Estimates for ideal, clean interfaces

At the ML-r2SCAN+rVV10 level, tetragonal Ag₂BaGeS₄(110) covered by orthorhombic BaBr₂(001) shows a work of separation (WoS) of 0.53 J/m^2.

At the ML-r2SCAN+rVV10 level, rhombohedral Zr₃O(10-11) covered by cubic Co(100) shows a work of separation (WoS) of 3.77 J/m^2.

According to ML-r2SCAN+rVV10, rhombohedral RbErS₂(10-14) covered by cubic Pt(100) (remark: this method failed a lab check: work of separation) has a work of separation (WoS) of 1.53 J/m^2.

According to ML-r2SCAN+rVV10, orthorhombic Rb₂PtS₂(011) covered by hexagonal WC(11-20) (remark: this method failed a lab check: work of separation) has a work of separation (WoS) of 0.99 J/m^2.